The numbers that follow are not calculations or measurements: all are machine-learned estimates of what the specified method would give. Some random noise has been added.

For the binding energy (neutral pair relative to its separate neutral parts, positive if bound) of Y occupying one Ge site and As substituting for Ge side by side in Ge, surrogate HSE06 yields 1.9 eV.
The surrogate HSE06 result for the interstitial binding energy (relative to the existing neutral cluster and a distant neutral interstitial, positive if bound) of a complex of one vacancy and three Sb on adjoining lattice sites in silicon after capturing Sc at an interstitial site is about 2.09 eV.
With the surrogate HSE06 functional, the trapping energy (energy released when the neutral cluster binds one more neutral interstitial) for Nb at an interstitial site added to a vacancy with one Sb on neighbouring lattice sites in germanium works out to about 2.8 eV.
Next is the complex formed when an interstitial C atom joins a monovacancy with one S substituted in its first shell in germanium (remark: all defects neutral), where surrogate HSE06 puts the interstitial trapping energy at about 3.56 eV.
Method: surrogate HSE06; property: binding energy (separated minus paired, all defects neutral); structure: the nearest-neighbour configuration of a single Al interstitial and substitutional Ru on the Ge site in SiGe (F-43m); value: 2.3 eV.
With surrogate HSE06, the binding energy of the added interstitial for N at an interstitial site trapped by a complex of one vacancy and three Sb on adjoining lattice sites in Ge (Fd-3m) (remark: all defects neutral) is about 1.6 eV.
We report the surrogate HSE06 binding energy of the added interstitial for the complex formed when the F interstitial joins a complex of one vacancy and three As on adjoining lattice sites in silicon (remark: all defects neutral) as 2.86 eV.
We report the surrogate HSE06 incremental binding energy (separate cluster and interstitial minus the combined complex, all neutral) for a single Mo interstitial bound to a cluster of three Si substituted next to a vacancy in germanium as 3.62 eV.
With surrogate HSE06, the total binding energy (fully separated minus clustered, neutral charge states throughout) for a dopant-vacancy complex of composition Se3InV in Ge is 6.9 eV.
The value we adopt for the surrogate HSE06 defect-defect binding energy of substitutional Ca on the Ge site as a nearest neighbour of Sc on the Ge sublattice in SiGe (remark: all defects neutral) is about 2.1 eV.
